Surrogate-model predictions

AlAs (F-43m), Br hopping via vacancies, zinc-blende, on As's site, paired with a vacancy of As, charge -1 by ML-predicted r2SCAN → migration barrier 3.13 eV
GaP (F-43m), N migration by the vacancy mechanism, zinc-blende, on P's site, paired with a vacancy of P, charge -3 by estimated r2SCAN → diffusion barrier 2.78 eV
ZrO2, Si_Zr–V_Zr pair in charge state -4, tetragonal by ML-HSE06 → migration barrier 3.23 eV
cubic cadmium telluride (CdTe) (F$\bar{4}$3m), interstitial vanadium diffusion, zinc-blende, 1+ charge state by ML-predicted hybrid DFT (HSE06) → migration barrier 0.78 eV